Wherever a method is named below, the value is a machine-learned estimate of what it would give, not a calculation or measurement. Some random noise has been added.

Question: For an interstitial Cr atom at the boundary between Ge(001) and a film of Tl (remark: an idealized interface), what is the dopant segregation energy in ML-predicted r2SCAN? Answer: -0.86 eV.
With the ML-predicted r2SCAN+rVV10 functional, the work of separation (relaxed separated slabs minus the joined interface, per unit area, with the impurity on its preferred side) for PbF2(110) (fluorite structure) coated with Os(0001), with 0.87 ML of C at the boundary (remark: this method failed a lab check: a work of adhesion's change between two substrates) works out to 0.44 J/m2.
The table lists the ML-predicted HSE06 pair binding strength (energy by which the neutral pair lies below its separate neutral constituents) for SiGe, ordered as zinc blende (the real alloy is random) with Br occupying one Si site sitting right next to a single B atom replacing Ge as 1.2 eV.
For vanadium at an interstitial site attached to a cluster of three S substituted next to a vacancy in Ge (remark: all defects neutral), ML-predicted HSE06 gives the incremental interstitial binding energy as 2.86 eV.
The short answer is that the ML-predicted r2SCAN interface segregation energy (referenced to the dopant inside the semiconductor, negative if the best interface site attracts it) for one H atom in an interstitial position at the plane of contact between ScGe and Si(110) (remark: an idealized interface) is -1.56 eV.
Note that the ML-predicted r2SCAN interface segregation energy (lowest-energy interface site minus semiconductor bulk site) for a single Nb interstitial in the interfacial region of Mo/Ge(001) (remark: an idealized interface) is -2.1 eV.
Evaluating the defect-pair binding energy for germanium with substitutional H sitting right next to the Bi-on-Ge substitution (remark: all defects neutral) with ML-predicted HSE06 gives 2.0 eV.
